ML estimates for materials that may not exist (not first-principles results).

- TlIrCl6 in No. 166: ML-r²SCAN+rVV10 estimated E_gap 0.5 eV
- (103)-oriented Sc4RhP3 surface in No. 123: ML-r²SCAN surface energy σ 1.1 J m⁻²
- CaAsP2 in No. 2: ML-r²SCAN E_f -0.7 eV/atom
- Ba3MgMo2O9 in No. 5: ML-r²SCAN+U mh 4 m₀
- RbY3H10 in No. 225: ML-r²SCAN static εr 12
- AlInRh2O6 in Aea2: ML-r²SCAN static εr 12
- two-layer Sb2Se3: ML-r²SCAN+rVV10 (remark: this method failed a lab check) W_sep 0.30 J m⁻²
- BaGdCuO2(BO3) in No. 100, neutral Ba vacancy defect, Ba-rich chemical potentials: ML-r²SCAN E_f 7.8 eV
- Bi(0001)/CaMoO4(001) (scheelite type) interface: ML-r²SCAN+rVV10 (remark: this method failed a lab check) ideal work of separation 0.3 J m⁻²
- Sr5Sn2As6 in Pbam: ML-r²SCAN+rVV10 isotopically pure average lattice thermal conductivity at 300 K (r2SCAN, BTE) 1.9 W/(m·K)
- Pm-3m HoTl(100) on P42/mnm SnO2(100), fit 3: ML-r²SCAN+rVV10 with HSE06 band edges (remark: this method failed a lab check; 4f levels left out) Schottky barrier height for electrons -0.7 eV
- TiAg2Al5 in No. 51: ML-r²SCAN E_f -0.2 eV/atom